Estimates, from a fitted model

# ML-estimated bandgap [electronvolts]; ML-estimated rigidity [GPa]
MgO₀.₉₂Te₀.₀₈: 5.55 97
Gd1 O6 P1 Sn1: 5.11 59
Mn₀.₉Cs₆Zn₀.₁Se₄: 2.52 7.2
LiLuO4Si: 7.29 65
Ni0.92Cu0.08I2: 1.89 10.1
I3 Na2 O11 P1: 3.93 16.6
K₂B₁.₉C₀.₁S₇: 3.27 8.1
Ba1 Sb1 Se3: 1.38 15.0
Cl6 Cs2 In1 Rb1: 4.88 7.9
In2 Mg1 P2: 1.08 33.3
Al1 Li1 S2: 4.84 23.4
Pb1 Pd1 Zr1: 0.31 49.5
Sc₀.₁₅Ga₀.₈₅N: 3.51 94
NaH2C3S: 2.88 6.7
K₀.₉₅Ba₀.₀₅TbS₂: 3.72 29.1
Dy3 P2 Rb1 Se10: 1.98 16.4
Na₀.₉K₀.₁Zn₂GaO₄: 3.50 36.5
Li₀.₉₈Mn₀.₉Mg₀.₁O₂: 1.99 72
Al1 Dy4 O9 Sb1: 4.05 57
Rb2TeI2Br4: 1.67 6.9
Mo₀.₉Sb₀.₁Se₂: 1.37 30.6
Al2 Ba3 O16 P4: 6.77 37.6
Mn₀.₉Al₂Fe₀.₁O₄: 4.47 87
Ag₀.₉₇INa₀.₀₃: 2.72 5.8
Cs2 Cu1 Te4 V1: 0.88 7.4
Co3 S8: 0.90 70
Ba1 Mg1 O4 Pd1: 1.85 47.1
As2 Co1 Ge2 Se2: 0.78 28.5
Co1 Cr1 O6 Yb2: 1.46 69
O6 Sn2 W1: 2.28 45.9
ZnCu1.95Si0.256Sn0.384Ge0.37Se4: 1.34 27.0
V2Zn1.6Cu2.4O9: 2.12 38.7